{"compound": "Ca3Ti8Hg", "space_group": "R3m", "system": "(0001) surface", "method": "ML-BEEF-vdW, on RPBE's structures", "adsorption energy ΔE_ads of OH calculated with the BEEF-vdW functional [eV]": -2.32}
{"compound": "Ba7SrMn16Ga21Au3(11-20) surface", "space_group": "R3m, rhombohedral", "method": "ML-RPBE", "ΔE_ads(CO) at the RPBE level [eV]": -1.02}
{"compound": "Sc5Ga2Ge2(150) surface", "space_group": "Cmce, orthorhombic", "method": "ML-BEEF-vdW, on RPBE's structures", "adsorption energy ΔE_ads of HCOO calculated with the BEEF-vdW functional [eV]": -3.59}
{"compound": "Cu3InCr8S16(11-20) surface", "space_group": "R3m, rhombohedral", "method": "ML-r²SCAN", "ΔE_NH3* (r2SCAN) [eV]": -1.34}
{"compound": "Sc3NbN4(201) surface", "space_group": "Cmmm, orthorhombic", "method": "ML-RPBE", "DFT-RPBE adsorption energy E_ads of O [eV]": -0.33}
{"compound": "KGaTe2(110) surface", "space_group": "I4/mcm, tetragonal", "method": "ML-RPBE", "DFT-RPBE adsorption energy E_ads of N [eV]": 2.11}
{"compound": "HfHO(001) surface", "space_group": "P-4m2, tetragonal", "method": "ML-RPBE", "DFT-RPBE adsorption energy E_ads of O [eV]": -1.31}
{"compound": "Hf3CuC(010) surface", "space_group": "Cmcm, orthorhombic", "method": "ML-RPBE", "DFT-RPBE adsorption energy E_ads of H [eV]": -0.88}
{"compound": "KHI2(10-1) surface", "space_group": "P21/m, monoclinic", "method": "an ML model of the study of adsorption in HSE06+D4 (starting from r2SCAN's structures)", "HSE06+D4 adsorption energy of hydrogen [eV]": 1.67}
{"compound": "BeRh2S4", "space_group": "Fd-3m", "system": "(100) surface", "method": "ML-RPBE", "DFT-RPBE adsorption energy E_ads of H [eV]": -0.06}
{"compound": "CuBe2BS4(110) surface", "space_group": "Pmn21, orthorhombic", "method": "ML-RPBE", "ΔE_ads(CO) at the RPBE level [eV]": -0.56}
{"compound": "Ga2SeS2", "space_group": "Cc", "system": "(010) surface", "method": "ML-RPBE", "DFT-RPBE adsorption energy E_ads of H [eV]": 0.51}
{"compound": "Ca2SbN3(100) surface", "space_group": "Cmc21, orthorhombic", "method": "ML-r²SCAN", "ΔE_OOH* (r2SCAN) [eV]": 3.15}
{"compound": "As4Te3S3", "space_group": "Pmc21", "system": "(110) surface", "method": "ML-RPBE", "DFT-RPBE adsorption energy E_ads of H [eV]": 0.38}
{"compound": "Hg2SnPdN4", "space_group": "Pmn21", "system": "(110) surface", "method": "ML-RPBE", "DFT-RPBE adsorption energy E_ads of H [eV]": -0.83}
{"compound": "Mg3Ta4ReAu4(101) surface", "space_group": "P4/mmm, tetragonal", "method": "ML-r²SCAN", "E_ad of S using r²SCAN [eV]": -3.01}